S₁₂TeY₆ in R3̄ | ML-DFT-r2SCAN | estimated band gap 0.73 eV
interface of InₓAl₁₋ₓAs (x = 0.875) with AlₓGa₁₋ₓSb (x = 0.25), strained to InAs (001) | ML-HSE06 + spin-orbit coupling (remark: this method failed a lab check) | electron barrier from the first layer into the second 0.96 eV
ordered NiGeSe₀.₇₅S₂.₂₅ in C2/m | ML-r2SCAN+rVV10 | hole mass 2.36 m_e
OsRe on amorphous HfO2 | ML-DFT-r2SCAN (remark: a learned potential made the glass) | unrelaxed work of separation 2.44 J/m²